Rough figures, taken from calculations and perturbed at random.

We report the approximate r²SCAN metastable (+/2+) CTL above the VBM for the F-As pair (F_i–As_Si) in zinc-blende SiGe (ordered alloy structure) (remark: As_Si–F_i(+2) can rearrange into a lower defect) as -0.2 eV.
The metastable (2-/-) CTL above the VBM that approximate r²SCAN assigns to Sc on Zr's site next to interstitial F in monoclinic ZrO2 (P21/c) (remark: Sc_Zr–F_i can rearrange into a lower defect) is 0.8 eV.
With the approximate r²SCAN functional, the metastable (+/2+) CTL above the VBM for the La-C pair (La_Al–C_O) in α-aluminum(III) oxide (remark: the host may rearrange around C_O–La_Al(+2)) works out to 2.93 eV.
Approximate HSE metastable (3-/2-) CTL above the VBM for the W-N pair (W_Hf–N_O) in HfZrO4 (hafnium zirconate) (Pc, #7, ordered alloy structure) (remark: a level of N_O–W_Hf may be missing): 5.26 eV.
Next is the H-N pair (H_i–N_O) in rhombohedral lanthanum aluminium oxide (R-3c, #167) (remark: the host may rearrange around N_O–H_i(+2)), where approximate HSE puts the metastable (+/2+) CTL above the VBM at 1.79 eV.
With the approximate HSE functional, the metastable (4+/5+) CTL above the VBM for the Cl-C pair (Cl_O–C_O) in monoclinic zirconium(IV) oxide (P2_1/c, #14) (remark: a level of C_O–Cl_O may be missing) works out to 2.22 eV.
System: the vacancy-Al pair (Vac_Ga–Al_Ga) in InGaZnO4 (indium gallium zinc oxide) (P2/m, #10, ordered alloy structure) (remark: Al_Ga–v_Ga can rearrange into a lower defect); functional: approximate r²SCAN; metastable (2-/-) CTL above the VBM: 0.8 eV.
